According to ML-DFT (r2SCAN), Mn3Ga2Al (Cmmm) has a root-mean-square Fermi velocity of 4.6 ×10⁵ m/s. At the ML-DFT (r2SCAN) level, Ga3Ca7Os4 (#12) shows a root-mean-square Fermi velocity of 3.0 ×10⁵ m/s. At the ML-DFT (r2SCAN) level, Hf2Be13FeNi (#166) shows a root-mean-square Fermi velocity of 3.5 ×10⁵ m/s. According to ML-DFT (r2SCAN), LaNiPdSn2 (#11) has a root-mean-square Fermi velocity of 5.3 ×10⁵ m/s. According to ML-DFT (r2SCAN), CaSc3Al8 (#160) has a root-mean-square Fermi velocity of 4.0 ×10⁵ m/s. At the ML-DFT (r2SCAN) level, WRh3Ga2 (Cmmm) shows a root-mean-square Fermi velocity of 5.3 ×10⁵ m/s. At the ML-DFT (r2SCAN) level, YTiZn2Ga5 (#194) shows a root-mean-square Fermi velocity of 5.7 ×10⁵ m/s. At the ML-DFT (r2SCAN) level, Sr2Au4GaAl3 (#115) shows a root-mean-square Fermi velocity of 7.0 ×10⁵ m/s. At the ML-DFT (r2SCAN) level, YMgGa3 (#221) shows a root-mean-square Fermi velocity of 9 ×10⁵ m/s. At the ML-DFT (r2SCAN) level, V3MoMn4 (#47) shows a root-mean-square Fermi velocity of 4.1 ×10⁵ m/s. According to ML-DFT (r2SCAN), Zr3Zn3Cr2Pd5Pt4 (#166) has a root-mean-square Fermi velocity of 3.1 ×10⁵ m/s. At the ML-DFT (r2SCAN) level, Y4ScMg (#123) shows a root-mean-square Fermi velocity of 2.7 ×10⁵ m/s. At the ML-DFT (r2SCAN) level, La2Pt4Ga5 (Fmmm) shows a root-mean-square Fermi velocity of 5.6 ×10⁵ m/s. At the ML-r2SCAN+rVV10 level, La4GeSbS2 (#10) shows a root-mean-square Fermi velocity of 6.2 ×10⁵ m/s. According to ML-DFT (r2SCAN), Ba2Ag6InGa (C2/m) has a root-mean-square Fermi velocity of 5.1 ×10⁵ m/s. According to ML-DFT (r2SCAN), Ti4CoIr (#12) has a root-mean-square Fermi velocity of 3.6 ×10⁵ m/s. At the ML-DFT (r2SCAN) level, TiPtNi4 (#216) shows a root-mean-square Fermi velocity of 2.5 ×10⁵ m/s. At the ML-DFT (r2SCAN) level, Ga7Al5 (#42) shows a root-mean-square Fermi velocity of 13 ×10⁵ m/s. At the ML-r2SCAN+rVV10 level, ZnSrCuTe3 (Cmcm) shows a root-mean-square Fermi velocity of 3.4 ×10⁵ m/s. At the ML-DFT (r2SCAN) level, La2Au4Ge3Si (#166) shows a root-mean-square Fermi velocity of 6.1 ×10⁵ m/s. According to ML-DFT (r2SCAN), Y6MgNi2 (Immm) has a root-mean-square Fermi velocity of 1.5 ×10⁵ m/s. According to ML-DFT (r2SCAN), HfPd9Ag2 (Amm2) has a root-mean-square Fermi velocity of 3.8 ×10⁵ m/s. According to ML-DFT (r2SCAN), ScAg5Zn6 (Immm) has a root-mean-square Fermi velocity of 7.2 ×10⁵ m/s. According to ML-DFT (r2SCAN), PtNi5Te (P4/mmm) has a root-mean-square Fermi velocity of 2.6 ×10⁵ m/s.